Estimates for ideal, clean interfaces

estimated r2SCAN+rVV10 predicts that TiN(001) on HfSi2(101) (C49 structure) (remark: this method has passed no lab check, and failed one on pairs that react) has a work of separation W$_{sep}$ of 1.5 J/m2.
estimated r2SCAN+rVV10 gives the tetragonal CuAu (001)/cubic ZrRh$_{3}$ (100) interface a work of separation W$_{sep}$ of 3.95 J/m2.
estimated r2SCAN+rVV10 gives the cubic Co$_{2}$MnSi (111)/orthorhombic ScGe (010) interface a work of separation W$_{sep}$ of 3.18 J/m2.
estimated r2SCAN+rVV10 predicts that P63/mmc Ti3AlC2(0001) on Pm-3m TbMg(100) has a work of separation W$_{sep}$ of 2.94 J/m2.